Task: estimate the ML-r²SCAN result for amorphous Ni61Nb21Si18 (remark: a learned potential made the glass).
Answer: formation energy -0.3 eV/atom

Q: What does ML-r2SCAN+rVV10 give for non-crystalline Sr74N26 (2.272 g/cm3) (remark: a learned potential made the glass)?
A: The formation energy is -0.4 eV/atom.